Machine-learning estimates, not calculations

quartz-type GeO2, P substituting for O directly beside Li at a site normally held by Ge; ML-predicted HSE06 (remark: shallow levels aren't counted); ε(+3/+2) referenced to the valence band edge 2.17 eV
monoclinic HfO2, Al on Hf's site next to interstitial Cu; surrogate HSE06 (remark: shallow levels aren't counted); +2/+1 thermodynamic level (from VBM) 0.81 eV
α-Al2O3 (space group R-3c), Fe on Al's site next to Ga on Al's site; ML-predicted HSE06 (remark: shallow levels aren't counted); (+1/0) level measured from the valence band maximum 1.15 eV
2H-MoS2 (space group P63/mmc), complex of the O_i defect and the Si_Mo substitutional defect at nearest-neighbour separation; ML-estimated HSE06 (remark: shallow levels aren't counted); ε(-1/-2) − E_V 0.9 eV
beta-Ga2O3 (space group C2/m), As_O substitutional defect with one P atom in place of a host O atom as its nearest neighbour; estimated HSE06 (remark: shallow levels aren't counted); +1/0 level relative to the VBM 2.41 eV
HfZrO4 (space group Pc), Re-on-Hf substitution in the first coordination shell of a single Zr vacancy, an ordered alloy; surrogate HSE06 (remark: shallow levels aren't counted); (-4/-5) level measured from the valence band maximum 5.14 eV
baddeleyite (ZrO2), complex of Ag in place of one Zr atom and Sc substituting for Zr; ML-HSE06 (remark: shallow levels aren't counted); E(-2/-3) − E_VBM 2.02 eV
wurtzite GaN, nearest-neighbor pair of an O atom at an interstitial site and substitutional Fe on the Ga sublattice; surrogate HSE06 (remark: shallow levels aren't counted); position of the 0/-2 level above the VBM 2.51 eV
Si2N2O (space group Cmc21), Cl_O-H_i pair; ML-estimated HSE06 (remark: shallow levels aren't counted); transition level above valence band (0/-2) 5.62 eV
rock-salt MgO, nearest-neighbour pair of the F interstitial and Ge on the Mg sublattice; surrogate HSE06 (remark: shallow levels aren't counted); +1/-1 level, VBM-referenced 4.61 eV
α-quartz SiO2, single Zr atom replacing Si and Te on the O sublattice on neighbouring sites; surrogate HSE06 (remark: shallow levels aren't counted); position of the +1/0 level above the VBM 2.53 eV
zinc-blende ZnS (space group F-43m), Y occupying one Zn site adjacent to a single Sn atom replacing Zn; surrogate HSE06 (remark: shallow levels aren't counted); +1/-1 charge-state transition energy above the VBM 2.94 eV
rutile SnO2, S_O-Zn_Sn pair; estimated HSE06 (remark: shallow levels aren't counted); ε(+5/+4) above the valence band maximum 0.51 eV
zinc-blende GaAs, Cu on Ga's site next to interstitial Cr; ML-HSE06 (remark: shallow levels aren't counted); position of the 0/-1 level above the VBM 0.81 eV
beta-Si3N4, vacancy of N next to interstitial Mn; ML-HSE06 (remark: shallow levels aren't counted); energy of the 0/-1 transition above the valence band top 3.9 eV
cubic diamond (C), As_C substitutional defect in the first coordination shell of an extra Cl atom between lattice sites; ML-HSE06 (remark: shallow levels aren't counted); transition level above valence band (+1/0) 2.87 eV